Surrogate-model predictions

Within surrogate r²SCAN+rVV10, the orthorhombic Zr3AlN(001)/hexagonal Zr(10-11) interface is found to have an interface separation energy of 3.88 J/m². Within surrogate r²SCAN+rVV10, the trigonal NiTe2(0001)/orthorhombic Hf3AlN(001) interface is found to have an interface separation energy of 2.09 J/m². R-3m B(01-12) on Fm-3m Tl2PtCl6(100) was studied in surrogate r²SCAN+rVV10, where its interface separation energy equals 1.12 J/m². the δ-Ni2Si(101)/hexagonal Co(0001) interface was studied in surrogate r²SCAN+rVV10, where its interface separation energy equals 4.27 J/m². Within surrogate r²SCAN+rVV10, the monoclinic Pt6Si5(001)/hexagonal C(0001) interface is found to have an interface separation energy of 0.45 J/m². Within surrogate r²SCAN+rVV10, the hexagonal Ta3AlC2(0001)/CsCl-type HoHg(110) interface is found to have an interface separation energy of 3.3 J/m². Within surrogate r²SCAN+rVV10, the monoclinic Pt3Si(11-1)/rhombohedral MgPSe3(0001) interface (remark: this method failed a lab check: work of separation) is found to have an interface separation energy of 0.71 J/m². Within surrogate r²SCAN+rVV10, C2/m Pt3Si(10-1) on P-4m2 Si3Ge(112) [diamond structure (110)] (remark: this method failed a lab check: work of separation) is found to have an interface separation energy of 3.12 J/m². Within surrogate r²SCAN+rVV10, CuAu(101)/Sr-terminated SrZrO3(101) (orthorhombic perovskite type) (remark: this method failed a lab check: a work of adhesion's change between two substrates) is found to have a work of interfacial separation per unit area of 0.93 J/m². the cubic TiC(100)/c-BN(110) interface was studied in surrogate r²SCAN+rVV10 (remark: this method failed a lab check: work of separation), where its interface separation energy equals 0.55 J/m². Within surrogate r²SCAN+rVV10, the bcc W(110)/L21 Co2FeAl(111) interface is found to have an interface separation energy of 5.15 J/m². Within surrogate r²SCAN+rVV10, Pm-3m HoHg(100) on P42/nmc HfO2(100) (remark: this method failed a lab check: work of separation) is found to have an interface separation energy of 2.09 J/m².